| formula | theory | remark | E_c − E_F at the interface [eV] |
|---|---|---|---|
| PdTe/diamond(110) interface | ML-r²SCAN with HSE06 band edges | this method failed a lab check | 3.88 |
| Ti3Ir/AlP(001) interface | ML-r²SCAN with HSE06 band edges | this method failed a lab check | 0.46 |
| Y5Si3/O-terminated diamond(001) interface | ML-r²SCAN with HSE06 band edges | this method failed a lab check | 3.66 |
| Zr2Pd/GaAs(001) interface | ML-r²SCAN with HSE06 band edges | this method failed a lab check | 0.47 |
| TiB/AlN(10-10) interface | ML-r²SCAN with HSE06 band edges | this method failed a lab check | 2.45 |
| Rh2P/Si(110) interface, with interfacial B | ML-r²SCAN with HSE06 band edges | this method failed a lab check | 0.66 |
| Ta2Co/Ge(111) interface | ML-r²SCAN with HSE06 band edges | this method failed a lab check | 0.59 |
| Au3Cu/CdSe(10-10) interface | ML-r²SCAN with HSE06 band edges | this method failed a lab check | 0.14 |
| WP2/InAs(001) interface | ML-r²SCAN with HSE06 band edges | this method failed a lab check | -0.36 |
| Ti2Cu3/SiGe(110) interface | ML-r²SCAN with HSE06 band edges | this method failed a lab check | 0.57 |
| Ti2Ga/ZnTe(110) interface | ML-r²SCAN with HSE06 band edges | this method failed a lab check | 0.93 |
| ZrAl3/Ge(110) interface | ML-r²SCAN with HSE06 band edges | this method failed a lab check | 0.47 |